tetragonal Cs3RbCa2Cd2Cl12 (I4/mmm); ML-r2SCAN+rVV10; estimated energy gap 4.2 eV